At the ML-DFT (r2SCAN) level, Cu1 Mg1 Pd1 Sc1 (space group F-43m, #216) shows a shear modulus μ of 37 GPa.